Formula  Space group  System  Theory  Remark  Result
Si0.40625Ge0.5Sn0.09375/Si0.125Ge0.875 on Si0.375Ge0.625(110)  -  -  ML-HSE06 with spin–orbit coupling  this method failed a lab check  electron barrier from the first layer into the second 0.18 eV
Ga4SbAs3  P-43m  vanadium-on-gallium substitution  ML-HSE06  further charges may be stable  transition level above valence band (+1/0) 0.01 eV
ZnHgGeS4  I-4  (130)-oriented surface  ML-r²SCAN+rVV10  -  ionization potential 6.26 eV
AlCdAgO3  C2221  (011)-oriented surface  ML-r²SCAN+rVV10  -  ionization potential 5.93 eV